Estimates, from a fitted model

# ML-estimated band gap energy [eV]; ML-estimated thermal conductivity [W/(m K)]
CdBr: 2.69, 1.1
MnS0.98Se0.02O3: 4.88, 2.4
Cs2Pd0.6Pt0.4Cl4: 1.88, 0.65
Ca0.79Sr0.21AgAs: 0.48, 1.2
Sc12.09Bi13.91S38: 1.18, 1.1
SrHf0.58Ge0.42O3: 5.10, 3.9
Rb2In3CuSe6: 1.59, 0.74
Cs2WOCl5: 1.24, 0.57
KBaN5O9: 3.38, 1.3
CaS0.95Se0.05O4: 7.48, 4.4
Y2GeSe1.5S3.5: 2.08, 1.4
NaTbSe4: 1.62, 1.2
ZnBiS2I: 1.67, 0.66
Y0.8Fe0.2VSe2O8: 2.31, 1.9
monoclinic InK(WS4)2 (space group P2/c): 2.02, 1.5
LiBiSe2: 0.21, 0.8
LiFeF4: 3.86, 3.9
Bi0.44Ge1.56Se0.98S0.74Te1.22: 0.80, 0.61
Rb2HoAg3Te4: 1.43, 0.48
Na2SrCdSb2: 0.76, 0.9
Be0.32Zn0.68O: 4.28, 15
KPbCS3F: 2.76, 0.76
ScNb2NO5: 2.52, 3.1
K2ScIn5S10: 2.40, 1.3
Na2Si3S7: 3.68, 2.0
Yb0.95Y0.05O: 0.25, 2.7
K9Co2As5: 0.79, 1.1
Zn3B2N4: 3.16, 6.5
Ir0.6298Ti0.0402Se2: 0.81, 2.7
orthorhombic AlO3Rh (space group Pnma): 2.41, 11
CN0.95O0.05: 3.69, 90
Sr1.9Ca0.1NiWS6: 1.11, 1.0